Crystal; Symmetry; System; Theory; Remark; Result
triclinic C38H34Br2P2Pd; #2; -; ML-DFT-HSE06; -; estimated band gap Eg 3.4 eV
amorphous B73C27 (ρ = 1.972 g/cm³); -; -; ML-r²SCAN+rVV10; a learned potential made the glass; Young's modulus 229 GPa
PbSnS2; Pmn21; (120) surface, from the bulk band edges; ML-r²SCAN+rVV10; -; ionization potential (IP) 4.7 eV
tetragonal MgBePo2; #122; -; ML-r²SCAN and r²SCAN+rVV10; -; ε(0) 10
R3m BaTiO3(11-20) on P-1 In4Sn3O12(001); -; -; ML-r²SCAN+rVV10 with HSE06 band edges; -; valence band step from the substrate to the film 0.6 eV
V(110) on K-ended KMgF3(001) (cubic perovskite structure); -; -; ML-r²SCAN+rVV10 with HSE06 band edges; -; Schottky barrier to the conduction band 3.0 eV
tetragonal AgIn2AsS2; #119; Nb substitutional on S (NbS), in the growth limit that most favours this defect; ML-r²SCAN+rVV10 with HSE06 band edges; further charges may be stable; formation energy ΔEf with the Fermi level at the center of the bandgap 3.3 eV
P63/mcm Y5Ge3(0001) on R-3m GeSb2Te4(0001); -; -; ML-r²SCAN+rVV10 with HSE06 band edges; this method failed a lab check; Schottky barrier to the conduction band 0.0 eV
Mg2TiO4; P4122; Li on Mg's site; ML-r²SCAN with HSE06 band edges; further charges may be stable; (0/-) level relative to the valence band maximum 1.2 eV
tetragonal Er2Mg; #139; -; ML-DFT-r2SCAN; -; E_form 0.0 eV atom⁻¹
monoclinic Sr6Bi3PtPb2Au; #12; -; ML-r²SCAN+rVV10; -; plasma frequency 1.7 eV
monoclinic ordered RuSe0.5S1.5; #4; -; ML-r²SCAN+rVV10; -; mean κ_lat at room temperature with no phonon–isotope scattering (r2SCAN phonon BTE) 24 W/m·K